Estimates for ideal, clean interfaces

Fm-3m Pd(100) on I-42d SiO2(001); surrogate r2SCAN+rVV10 (remark: this method failed a lab check: work of separation); work of interfacial separation: 1.69 J/m²
cubic BaO(100) with an orthorhombic AlInN2(100) [wurtzite (11-20)] overlayer; surrogate r2SCAN+rVV10; work of interfacial separation: 2.11 J/m²
monoclinic Ga2O3(100) with an antiperovskite Ti3AlN(110) overlayer; surrogate r2SCAN+rVV10 (remark: this method failed a lab check: work of separation); work of interfacial separation: 2.53 J/m²
cubic LaTe(100) with a cubic RuAl(100) overlayer; surrogate r2SCAN+rVV10; work of interfacial separation: 3.18 J/m²